Approximate values from a learned model for known or invented materials

With ML-HSE06, we obtain for the (110) surface of ScPtSb (F-43m) (from the bulk band edges) an ionization energy of 4.0 eV.